These calculated values have been blurred a little, so none is exact

monoclinic hafnia, Cuᵢ–S_O complex by approximate hybrid DFT (HSE06) (remark: a level of S_O–Cu_i may be missing) → (+2/+1) charge transition level above the VBM 2.25 eV
AlN (aluminum nitride), Y_Al–Be_Al complex by approximate hybrid DFT (HSE06) (remark: the host may rearrange around Be_Al–Y_Al(+1)) → pair binding energy (energy cost of separating the pair) for Fermi level at the valence band maximum -0.15 eV
4H-silicon carbide, vanadium on the silicon site complexed with sulfur on the carbon site by approximate hybrid DFT (HSE06) → (+3/+2) charge transition level above the VBM 0.02 eV
Si (silicon), P_Si–Au_Si complex by approximate hybrid DFT (HSE06) → pair binding energy (energy cost of separating the pair) for (Au_Si–P_Si) (q = 0) from Au_Si (q = -1) + P_Si (q = +1) 0.72 eV
cubic indium(III) oxide, Oᵢ–Oᵢ complex by approximate hybrid DFT (HSE06) → pair binding energy (energy cost of separating the pair) for (Oᵢ–Oᵢ) (q = -2) from Oᵢ (q = -2) + Oᵢ (q = 0) 0.08 eV
α-quartz SiO2 (P3221), Hf on Si's site next to Sn on Si's site by approximate hybrid DFT (HSE06) → (+1/0) charge transition level above the VBM 0.61 eV
monoclinic zirconium dioxide, Y_Zr–Cl_O complex by approximate hybrid DFT (HSE06) (remark: the host may rearrange around Cl_O–Y_Zr(+2)) → (+2/0) charge transition level above the VBM 0.75 eV